These calculated values have been blurred a little, so none is exact

Crystal & Symmetry & System & Method & Remark & Result \\
\hline
wurtzite GaN & P63mc & S on N's site next to a vacancy of Ga & approximate hybrid DFT (HSE06) & S_N–v_Ga can rearrange into a lower defect & pairing energy (E$_{F}$ at the CBM, isolated defects minus complex) 2.89 eV \\
α-aluminum(III) oxide & R$\bar{3}$c, No. 167 & Si–O complex (Si$_\text{Al}$–O$_\text{i}$) & approximate hybrid DFT (HSE06) & - & E(−/3−) - E$_{VBM}$ 7.45 eV \\
hafnium zirconate & Pc, No. 7 & Y–Y complex (Y$_\text{Hf}$–Y$_\text{Hf}$), ordered arrangement of the alloy atoms & approximate hybrid DFT (HSE06) & the host may rearrange around Y_Hf–Y_Hf(+1); the host may rearrange around Y_Hf(+1) & pairing energy ((Y$_\text{Hf}$–Y$_\text{Hf}$)$^{+}$ formed from Y$_\text{Hf}^{0}$ + Y$_\text{Hf}^{+}$, isolated defects minus complex) 0.33 eV \\
4H-SiC & P63mc & F on C's site next to P on Si's site & approximate hybrid DFT (HSE06) & - & E(2+/+) - E$_{VBM}$ 2.09 eV \\
cubic BAs & F-43m & As on B's site next to Si on B's site & approximate hybrid DFT (HSE06) & - & pairing energy (neutral pair from neutral constituents, isolated defects minus complex) 0.19 eV \\
wurtzite AlN & P63mc & O on N's site next to Ti on Al's site & approximate hybrid DFT (HSE06) & - & pairing energy (neutral pair from neutral constituents, isolated defects minus complex) 1.45 eV \\
ferroelectric orthorhombic hafnium(IV) oxide & - & Sc–Si complex (Sc$_\text{Hf}$–Si$_\text{Hf}$) & approximate hybrid DFT (HSE06) & - & pairing energy ((Sc$_\text{Hf}$–Si$_\text{Hf}$)$^{-}$ formed from Sc$_\text{Hf}^{-}$ + Si$_\text{Hf}^{0}$, isolated defects minus complex) 0.4 eV \\
cubic boron nitride & - & O–Si complex (O$_\text{N}$–Si$_\text{B}$) & approximate hybrid DFT (HSE06) & - & pairing energy ((O$_\text{N}$–Si$_\text{B}$)$^{2+}$ formed from O$_\text{N}^{+}$ + Si$_\text{B}^{+}$, isolated defects minus complex) -0.85 eV \\
zinc-blende GaAs & F-43m & O on As's site next to Te on As's site & approximate hybrid DFT (HSE06) & the host may rearrange around O_As–Te_As(0) & E$_{CBM}$ - E(2+/0) 0.55 eV \\
hafnium(IV) silicate & I4$_{1}$/amd, No. 141 & interstitial Ta diffusion, zircon-type, q=+5 & approximate hybrid DFT (HSE06) & - & migration energy along [0 0 1] 1.89 eV \\
zinc monoxide & - & N–Li complex (N$_\text{O}$–Li$_\text{i}$) & approximate hybrid DFT (HSE06) & N_O–Li_i(+4) may not be converged; the host may rearrange around N_O(+3) & pairing energy ((N$_\text{O}$–Li$_\text{i}$)$^{4+}$ formed from N$_\text{O}^{3+}$ + Li$_\text{i}^{+}$, isolated defects minus complex) -1.46 eV \\
elemental silicon & - & Al–Cr complex (Al$_\text{Si}$–Cr$_\text{i}$) & approximate hybrid DFT (HSE06) & - & pairing energy ((Al$_\text{Si}$–Cr$_\text{i}$)$^{+}$ formed from Al$_\text{Si}^{-}$ + Cr$_\text{i}^{+}$ + h⁺, isolated defects minus complex) 0.91 eV \\